Surrogate-model predictions

formula, functional, remark, work of interfacial separation [J/m²]
P63/mmc AuSn(10-11) on P41212 Ti5Si4(001), estimated r²SCAN+rVV10, -, 2.76
In (110) (I4/mmm) deposited on MgO2H2 (0001) (P-3m1), estimated r²SCAN+rVV10, this method failed a lab check: work of separation, 0.31
Pm-3m RuAl(100) on C2/c LuNbO4(110), estimated r²SCAN+rVV10, this method failed a lab check: work of separation, 1.72